Learned estimates of DFT results for known or invented materials

ML-r²SCAN gives aluminum fluoride (space group No. 167) a total infrared intensity of 1442 km/mol.
ML-r²SCAN+rVV10 and r²SCAN predicts that scandium chloride (space group No. 223) has a total infrared intensity of 1367 km/mol.
ML-r²SCAN+U and HSE06 gives Fe₃AlOF₁₀ (space group No. 3) a total infrared intensity of 6434 km/mol.
ML-r²SCAN predicts that LaScB₂O₆ (space group No. 148) has a total infrared intensity of 11069 km/mol.
ML-r²SCAN predicts that Sn₃PrF₁₅ (space group No. 160) has a total infrared intensity of 4769 km/mol.
ML-r²SCAN predicts that Pd₅Bi₆Ag₁₀Zr₄O₃₀ (space group No. 8) has a total infrared intensity of 24964 km/mol.
ML-r²SCAN and HSE06 predicts that CuCa₂F₆ (space group No. 64) has a total infrared intensity of 2211 km/mol.
ML-r²SCAN gives LiSO2 (space group Cm) a total infrared intensity of 2168 km/mol.
ML-r²SCAN predicts that InCo₂Nb₂Sb (space group No. 122) has a total infrared intensity of 4750 km/mol.
ML-r²SCAN and HSE06 gives V₂MgBa₃O₉ (space group No. 194) a total infrared intensity of 14444 km/mol.
ML-r²SCAN+U and HSE06 predicts that MnAlFeO4 (space group Imma) has a total infrared intensity of 5232 km/mol.
ML-r²SCAN+U and HSE06 predicts that YMo₃B₄O₁₂ (space group No. 155) has a total infrared intensity of 19698 km/mol.
ML-r²SCAN+rVV10 and r²SCAN predicts that BaCaOTe (space group Pnma) has a total infrared intensity of 1934 km/mol.
ML-r²SCAN+rVV10 and r²SCAN predicts that La₂TeS₂ (space group No. 164) has a total infrared intensity of 2363 km/mol.
ML-r²SCAN gives Rb3CaAgMo2O8 (space group P-1) a total infrared intensity of 7858 km/mol.
ML-r²SCAN+U and HSE06 predicts that Sc4Mn6Ag15Sb5O30 (space group Pca21) has a total infrared intensity of 22310 km/mol.
ML-r²SCAN+rVV10 and HSE06 gives K₂VP₂O₈ (space group No. 12) a total infrared intensity of 10463 km/mol.
ML-r²SCAN+rVV10 and r²SCAN gives Bi₂O₅S (space group No. 39) a total infrared intensity of 8029 km/mol.
ML-r²SCAN+rVV10 and r²SCAN gives BiSb₃O₆ (space group No. 11) a total infrared intensity of 11014 km/mol.
ML-r²SCAN+U and HSE06 predicts that Na3AlI6 (space group P-31c) has a total infrared intensity of 1469 km/mol.
ML-r²SCAN+rVV10 and r²SCAN predicts that AsSbSe (space group No. 8) has a total infrared intensity of 451 km/mol.
ML-r²SCAN predicts that Ba2PdGeO6 (space group Fm-3m) has a total infrared intensity of 10199 km/mol.
ML-r²SCAN gives AgK₃O₆ (space group No. 2) a total infrared intensity of 2363 km/mol.
ML-r²SCAN predicts that RbAlSe2 (space group R-3m) has a total infrared intensity of 1374 km/mol.
ML-r²SCAN+U and HSE06 gives TiNdO₃ (space group No. 62) a total infrared intensity of 4813 km/mol.
ML-r²SCAN+U and HSE06 predicts that Bi₂MnK₂F₈ (space group No. 10) has a total infrared intensity of 3345 km/mol.
ML-r²SCAN predicts that PbVO4 (space group Pnnm) has a total infrared intensity of 6409 km/mol.
ML-r²SCAN+rVV10 and r²SCAN gives C₂₄H₂₀BK (space group No. 121) a total infrared intensity of 1374 km/mol.
ML-r²SCAN+rVV10 and r²SCAN predicts that Pb₂Ca₃SrS₆ (space group No. 25) has a total infrared intensity of 6357 km/mol.
ML-r²SCAN+U and HSE06 predicts that W₁₁Y₈O₄₆ (space group No. 3) has a total infrared intensity of 30752 km/mol.
ML-r²SCAN gives SnGaSbO₆ (space group No. 163) a total infrared intensity of 6434 km/mol.
ML-r²SCAN gives KNdC₂O₆ (space group No. 7) a total infrared intensity of 7808 km/mol.